Task: estimate the ML-r2SCAN with HSE06's shift result for amorphous ZrGeSbSe (atomic ratio Zr:Ge:Sb:Se = 6:21:10:63) (remark: a learned potential made the glass; this method failed a lab check).
Answer: predicted Tauc gap 1.7 eV